These calculated values have been blurred a little, so none is exact

| Compound | Space group | Case | Theory | Remark | Result |
|---|---|---|---|---|---|
| cubic Y2O3 | Ia-3 | complex of Si on the Y sublattice and Si on the Y sublattice at nearest-neighbour separation | approximate HSE06 | the host may rearrange around Si_Y–Si_Y(0) | E_C − ε(+2/0) 0.76 eV |
| hafnon, HfSiO4 | - | Al on Si's site next to P on Si's site | approximate HSE06 | - | CBM-referenced depth of ε(+1/0) 6.24 eV |